# Properties predicted by machine learning for materials that may not exist (not simulated directly)

| compound | symmetry | case | functional | remark | result |
|---|---|---|---|---|---|
| Rb2YReN4 | Pc | - | ML-r2SCANh | - | high-frequency dielectric constant 4.13 |
| orthorhombic Al₄CaO₇ | Pmn2₁, orthorhombic | neutral oxygen-site vacancy, O-rich limit | ML-DFT-r2SCAN | - | formation energy E_f 6.06 eV |
| rhombohedral Bi₂Te₂S | R3̄m, rhombohedral | - | ML-r2SCAN+D4 | - | average lattice thermal conductivity κL at 300 K without isotope scattering (Boltzmann transport equation, r2SCAN) 1.98 W/m-K |
| interface of β-Al₀.₂₅In₀.₂₅Ga₁.₅O₃ with β-(Al₀.₇₅In₀.₂₅)₂O₃ grown on β-Al₀.₇₅Ga₁.₂₅O₃(001) | - | - | an ML model of a dielectric-dependent hybrid+SOC | this method failed a lab check | ΔEv (β-Al₀.₂₅In₀.₂₅Ga₁.₅O₃ relative to β-Al₁.₅In₀.₅O₃) 0.25 eV |
| Sc₂Sb/GaP(001) contact | - | - | ML-r2SCAN with HSE06 band edges | this method failed a lab check | Schottky barrier Φn 0.87 eV |
| Zr4As2O13 | C2 | - | ML-DFT-r2SCAN | - | conduction-band effective mass 1.71 m0 |
| a-SiO₂ with a Tc₃Co overlayer | - | - | ML-DFT-r2SCAN | a learned potential made the glass | unrelaxed work of adhesion 1.30 J/m2 |
| trigonal Au₂MoV₃C₂ | P3m1, trigonal | - | ML-DFT-r2SCAN | - | compression modulus 209 GPa |
| Rb5Pb2Br7Cl2 | Cmcm | - | ML-r2SCAN and r2SCAN+rVV10 | - | high-frequency dielectric constant 3.11 |
| (111) monoclinic AlMnCrC surface | C2, monoclinic | - | ML-DFT-r2SCAN | - | work function Φ 4.41 eV |
| CoAl(110)/rutile-type TiO₂(110) interface | - | - | ML-r2SCAN+rVV10 with HSE06 band edges | - | Schottky barrier Φn 0.36 eV |
| interface of La₀.₅Bi₀.₅Sc₀.₇₅In₀.₂₅O₃ with Ba₀.₅Sr₀.₅ZrO₃ grown on NdScO₃(001) | - | - | an ML model of a dielectric-dependent hybrid+SOC | this method failed a lab check | ΔEc (Ba₀.₅Sr₀.₅ZrO₃ relative to La₀.₅Bi₀.₅Sc₀.₇₅In₀.₂₅O₃) 0.36 eV |
| orthorhombic OsFeNbTaSb₂ | Pmm2, orthorhombic | - | ML-GW (G0W0@HSE06) | - | estimated bandgap energy 0.92 eV |
| NaZr2Si2H2N5 | P21/m | temperature: 300 | ML-DFT-r2SCAN | - | average lattice thermal conductivity κL at 300 K without isotope scattering (Boltzmann transport equation, r2SCAN) 9.1 W/m-K |
| Pm-3m KMgH3(110) on Pm-3m LaAlO3(110) | - | - | ML-r2SCAN+rVV10 with HSE06 band edges | - | ΔEv (KMgH₃ relative to LaAlO₃) 1.05 eV |
| cubic AlRbO₂ | Fd3̄m, cubic | - | ML-DFT-r2SCAN | - | effective mass of holes 1.93 m0 |
| VIr on BAs(110) | - | - | ML-DFT-r2SCAN | - | areal energy density of the interface 1.46 J/m2 |
| orthorhombic Mo₂EuTlO₈ | Pbcn, orthorhombic | - | ML-DFT-r2SCAN | - | compression modulus 40.1 GPa |
| Sr6InSc(BO3)6 | R-3 | - | ML-DFT-r2SCAN | - | rigidity modulus 48.5 GPa |
| CsAgBeBr4 | P21/m | - | ML-r2SCAN+rVV10 | - | estimated bandgap energy 3.68 eV |
| monolayer WSi2N4 on ZrN(100) | - | - | ML-r2SCAN+rVV10 with HSE06 band edges | this method failed a lab check | Schottky barrier Φn -0.05 eV |
| Ta₂Si/GaN(0001) contact | - | - | ML-r2SCAN with HSE06 band edges | this method failed a lab check | Schottky barrier Φn 0.42 eV |
| InGaN₂(100) [Pmc2₁] [wurtzite (11-20)]/CaSnO₃(010) [Pnma] junction | - | - | ML-r2SCAN+rVV10 with HSE06 band edges | - | ΔEv (InGaN₂ relative to CaSnO₃) 1.80 eV |
| ScNiSb(110) [F4̄3m]/TiO₂(110) [P4₂/mnm] stack | - | - | ML-r2SCAN+rVV10 | this method failed a lab check | work of separation W_sep 1.36 J/m2 |